KTa0.25Sb0.75O3/KTa0.75Sb0.25O3 heterostructure, (001) orientation, at the in-plane lattice constant of K0.5Na0.5TaO3; an ML model of a dielectric-dependent hybrid + spin-orbit coupling (remark: this method failed a lab check); conduction band discontinuity ΔE_c (positive if higher in KTa0.75Sb0.25O3): 1.10 eV
TaPd16Si15 in Cm, No. 8; ML-r2SCAN meta-GGA; estimated energy gap: 0.00 eV
Cu8BiIn7Se8S8(1 0 4) surface in P-1, No. 2; ML-r2SCAN meta-GGA; surface energy σ: 0.36 J/m²
MgAu4In6 in P-6m2; ML-r2SCAN meta-GGA; formation energy: -0.23 eV atom⁻¹
Ca2Hf7O16 in R-3, Ca migration by the vacancy mechanism, charge: 2, path: the easiest; ML-r²SCAN on a learned potential's paths; migration barrier: 1.35 eV
KY(SeO3)Cl2(0 1 0) surface in P-1, No. 2, from the bulk band edges; ML-HSE06 hybrid DFT; IP: 7.82 eV
YbAuPt6(1 0 2) surface in P4/mmm, No. 123; an ML model of the study of adsorption in HSE06 (starting from r²SCAN's structures); HSE06 ΔE_ads(F): -0.24 eV
VIrCl4 (2L); ML-r²SCAN+rVV10 (remark: this method failed a lab check); interfacial work of separation: 0.235 J/m²
interface between VPd3 and GaSb(001); ML-r2SCAN meta-GGA; interfacial energy γ: -0.10 J/m²
LaMgIn5 in P4/mmm, (110) surface; ML-r2SCAN meta-GGA; work function φ: 3.82 eV
Cu8GaAl2 in C2/m, No. 12; ML-r2SCAN meta-GGA; plasma energy: 7.73 eV
amorphous Sb58As14Sn8Se20; ML-r²SCAN+rVV10 (remark: a learned potential made the glass); E-modulus: 31.3 GPa